# Neural-network predictions for possibly hypothetical materials

- glassy Ti0.51Y0.49O1.755: ML-r2SCAN+rVV10 (remark: a learned potential made the glass) tensile modulus 120 GPa
- amorphous Ge40Si19Se41: ML-r2SCAN+rVV10 (remark: a learned potential made the glass) tensile modulus 40 GPa